compound; space group; case; method; remark; result
LaVOTe2; C2/m; -; ML-r²SCAN, quasi-harmonic to first order; -; r²SCAN orientation-averaged coefficient of linear thermal expansion at 300 K 13.2 ×10⁻⁶ K⁻¹
Cu3Ba on amorphous HfSiO4 with 2 O/nm² between them; -; -; ML-DFT-r2SCAN; "a learned potential made the glass; this method failed a lab check"; Φ_m,eff 3.78 eV
KLiTlCl3; P21/m; -; ML-DFT-HSE06; -; predicted bandgap energy 4.78 eV
Fe3Si on AlGaAs2(110); -; -; ML-DFT-r2SCAN; -; specific interfacial energy 2.18 J m-2
Ba2Pd3; P-1; (001) surface; ML-DFT-r2SCAN; -; γ_surf 0.53 J m-2
Gd9Sc2AlO18; Cmc21; -; ML-r²SCAN, quasi-harmonic to first order; -; r²SCAN orientation-averaged coefficient of linear thermal expansion at 300 K 8.1 ×10⁻⁶ K⁻¹
Zr4Sn2Bi5; P2/m; -; ML-r²SCAN+rVV10; -; ħω_p 2.94 eV
SnHfCu; I4mm; -; ML-DFT-r2SCAN; -; predicted bandgap energy 0.00 eV
Hf7RuO16(01-1) surface; P1; -; ML-DFT-r2SCAN; -; ionization potential 5.63 eV
amorphous Al2O3 covered by Lu; -; -; ML-DFT-r2SCAN; a learned potential made the glass; work per unit area to separate the interface without relaxation 4.58 J m-2
Zn; Im-3m; dilute Ti dopant; ML-DFT-r2SCAN; -; solution energy referenced to the solute's elemental chemical potential -0.37 eV
Ba2CeN2; Pmc21; -; ML-r²SCAN+rVV10; -; bulk modulus K 30.6 GPa
monolayer ZrS2 on RuAl(110); -; -; ML-r²SCAN+rVV10; -; energy per unit area to separate the interface into unrelaxed slabs 1.99 J m-2
Ir3Cu4Ge4(103) surface; Immm; -; ML-DFT-r2SCAN; -; E_vac − E_F 4.75 eV
La4Sb2O9; P1; -; ML-DFT-r2SCAN; -; CBM effective mass 1.58 m0
SmLu3Al2O9; Cc; -; ML-DFT-r2SCAN; -; static ε_r 19.9
Ir(001) on Ni2Si(100) (Co2Si structure); -; -; ML-r²SCAN+rVV10; this method failed a lab check; work of separation (WoS) 4.70 J m-2
TiRh3/AlN(0001); -; -; ML-DFT-r2SCAN; -; specific interfacial energy 1.95 J m-2
MgCd3Te4; I-42m; Dy on Cd's site, in the growth that favours it most; ML-r²SCAN+rVV10 with HSE06 band edges; further charges may be stable; ΔH_f (E_F = E_VBM + E_g/2) 0.90 eV
Ba2Be4Po2Se5; C2/c; temperature: 300; ML-r²SCAN+rVV10; -; directionally averaged lattice thermal conductivity κ_l at 300 K for a monoisotopic composition (Peierls–Boltzmann equation, r2SCAN) 1.60 W m-1 K-1
CHKN2(001) surface; P212121; -; ML-r²SCAN+rVV10; -; γ_surf 0.33 J m-2
MgCd3Se4; P-43m; Al on Mg's site; ML-r²SCAN+rVV10 with HSE06 band edges; further charges may be stable; donor level (+/0) above E_v 2.03 eV
Cs2VOCl6; Cc; -; ML-r²SCAN+U; without LO-TO splitting; maximum zone-center phonon frequency (no LO-TO splitting) 894 cm-1
Zn2InFe3S8; C2/m; at a temperature of 300 K; ML-DFT-r2SCAN; -; isotopically pure lattice thermal conductivity 5.6 W m-1 K-1
Cd8Zn23PtSb32; P-42m; -; ML-r²SCAN+rVV10; -; formation energy per atom -0.11 eV per atom
Ca(AlF4)F; P4/n; at a temperature of 300 K; ML-DFT-r2SCAN; -; isotopically pure lattice thermal conductivity 3.4 W m-1 K-1
Ba4SeS3; Cmmm; -; ML-r²SCAN+rVV10; -; CBM effective mass 0.45 m0
Zr3Ti2As3P2Os5; P-42m; -; ML-DFT-r2SCAN; -; ħω_p 2.65 eV
amorphous Ti51Hf35Nb14 oxide; -; -; ML-r²SCAN+rVV10; a learned potential made the glass; Young modulus 125 GPa
SiIr(100) surface; Fd-3m; -; ML-DFT-r2SCAN; -; E_vac − E_F 4.82 eV
Ce2ThSn4Ru2O18; Immm; antisite oxygen on the cerium sublattice (O_{Ce}), at the allowed chemical potentials that minimize its formation energy; ML-r²SCAN+rVV10 with HSE06 band edges; further charges may be stable; ΔH_f (E_F = E_VBM + E_g/2) 5.07 eV
Cs6Eu3Tl3GaClF20; Fm-3m; -; ML-DFT-r2SCAN; -; effective mass (holes) 5.2 m0